{"formula": "Be3P2", "sg": "Ia-3", "xc": "ML-DFT (r2SCAN)", "bulk elastic modulus [GPa]": 97}
{"formula": "Cu₂CdGeTe₂S₂", "sg": "C2, monoclinic", "xc": "ML-DFT (r2SCAN)", "estimated VBM–CBM gap [eV]": 0.42}